A fitted model's guesses for known or invented materials (not simulated directly)

ML-r2SCAN+rVV10 run on melt-quenched amorphous Zn-Zr-Hf-O (cation ratio Zn:Zr:Hf = 43:38:19) (remark: a learned potential made the glass) finished: E-modulus = 121 GPa
ML-r2SCAN+rVV10 run on melt-quenched amorphous Zr-W-Ba-O (cation ratio Zr:W:Ba = 56:35:9) (remark: a learned potential made the glass) finished: E-modulus = 74 GPa
ML-r²SCAN run on amorphous cobalt-iron-tantalum-nickel (35 at.% Co, 34 at.% Fe, 24 at.% Ta and 7 at.% Ni) (remark: a learned potential made the glass; the modulus is about 15% above a fully relaxed glass's) finished: E-modulus = 160 GPa
ML-r2SCAN+rVV10 run on amorphous Al83Sn17 oxide (remark: a learned potential made the glass) finished: E-modulus = 162 GPa
ML-r2SCAN+rVV10 run on melt-quenched amorphous Si20Hf18.5O30.8N30.8 (remark: a learned potential made the glass) finished: E-modulus = 152 GPa
ML-r2SCAN+rVV10 run on melt-quenched amorphous Si-Al-Zr-B-O (cation ratio Si:Al:Zr:B = 48:29:12:11) (remark: a learned potential made the glass) finished: E-modulus = 76 GPa
ML-r2SCAN+rVV10 run on melt-quenched amorphous tantalum-hydrogen (44 at.% Ta and 56 at.% H, mass density 2.347 g cm⁻³) (remark: a learned potential made the glass) finished: E-modulus = 215 GPa
ML-r2SCAN+rVV10 run on melt-quenched amorphous Zr-Zn-O (cation ratio Zr:Zn = 71:29) (remark: a learned potential made the glass) finished: E-modulus = 129 GPa